Estimated by a model fitted to DFT

We ran ML-r²SCAN+rVV10 on a trigonal TiSe2 (0001)/hexagonal Ti (10-10) stack and found that its work of separation per unit area is 2.62 J/m².
When Pm-3n W(110) on Pm-3n Mo3Ge(100) is calculated with ML-r²SCAN+rVV10, the work of separation per unit area is 5.44 J/m².
When a CsCl-type HoRh (111)/cubic CoSi2 (111) stack is calculated with ML-r²SCAN+rVV10, the work of separation per unit area is 3.78 J/m².
When P63/mmc NiSb(10-10) on I41md NbP(103) is calculated with ML-r²SCAN+rVV10, the work of separation per unit area is 1.35 J/m².
We ran ML-r²SCAN+rVV10 on B-terminated MoB2 (0001) (rhombohedral MoB2 type) covered by TiAl (101) (remark: this method has passed no lab check, and failed one on pairs that react) and found that its interface separation energy is 4.57 J/m².
When a cubic LaPd3 (111)/cubic SrMg (111) stack is calculated with ML-r²SCAN+rVV10, the work of separation per unit area is 2.35 J/m².
When Fd-3m Fe3O4(100) on Fm-3m LiBr(100) is calculated with ML-r²SCAN+rVV10 (remark: this method failed a lab check: work of separation), the work of separation per unit area is 0.6 J/m².
When a cubic ZrIr3 (100)/tetragonal In2S3 (001) stack is calculated with ML-r²SCAN+rVV10 (remark: this method failed a lab check: work of separation), the work of separation per unit area is 2.36 J/m².